Zn2WCo [P4/mmm] / ML-r²SCAN / reflectivity (650 nm) 56 %
Ag$_{3}$Sc$_{2}$Sb$_{3}$ [Im-3m] / ML-r2SCAN+rVV10 / bare Drude plasma energy 2.7 eV
W$_{2}$Ag$_{3}$GaAl$_{2}$S$_{12}$ [Ia-3d] / ML-r2SCAN+U / Young's modulus E 47 GPa
ZnIn2O4 [Fd-3m] / ML-r²SCAN / predicted band gap volume deformation potential -4.5 eV
PuTlSb$_{2}$Pb$_{2}$F$_{20}$ [R-3] / ML-r²SCAN / ρ 5.8 g/cc
hexagonal BN(0001)/orthorhombic BaCO$_{3}$(001) heterostructure, lattice match 4 / ML-r2SCAN+rVV10 with HSE06 band edges / band offset CBM(BN) − CBM(BaCO$_{3}$) -1.8 eV
KAlH4 [Pnma] / ML-r²SCAN / sub-bandgap reflectance 0.053
ZnY$_{2}$ZrC [P4/mmm] / ML-r²SCAN / elastic constant C$_{11}$ 212 GPa
Fm-3m LiCl(100) on I4/mmm Bi2O2Se(112) / ML-r2SCAN+rVV10 / minimum interfacial distance 2.0 angstrom
BaSnGeO5 [C2/c], at 300 K / ML-r²SCAN / median v$_{g}$ of heat-carrying phonons 2.7 km s⁻¹
Fr2SrIn7Br10Cl3 [P-1] / ML-r2SCAN+rVV10 shifted to the HSE06 gap / predicted absorption onset energy minus bandgap 0.10 eV
RbAt2 [I4/mmm] / ML-r2SCAN+rVV10 / volume per atom 48 Å^3/atom